Machine-learning estimates, not calculations

Crystal & Space group & Case & Theory & Remark & Result \\
\hline
ZrHfO$_{4}$ & Pc & Zn–Be defect pair (ZnZr–BeHf), ordered arrangement of the alloy atoms & ML-DFT-HSE06 & shallow levels aren't counted & (−4/−2) CTL above the VBM 1.91 eV \\
anatase (TiO$_{2}$) & - & Br–Al defect pair (BrO–AlTi) & ML-estimated DFT-HSE06 & shallow levels aren't counted & (+2/+4) CTL above the VBM 0.74 eV \\
theta-Al2O3 & C2/m & C on O's site next to interstitial Cr & ML-DFT-HSE06 & shallow levels aren't counted & (+2/+4) CTL above the VBM 1.11 eV \\
cubic ZnTe & - & F–Cr defect pair (F$_{\mathrm{i}}$–Cr$_{\mathrm{i}}$) & ML-estimated DFT-HSE06 & shallow levels aren't counted & (0/+1) CTL above the VBM 0.55 eV \\